Crystal; Symmetry; System; Functional; E_form [eV]
MnO (manganese(II) oxide); Cmcm; neutral Mn vacancy (VMn), at the Mn-rich extreme; ML-r2SCAN; 2.3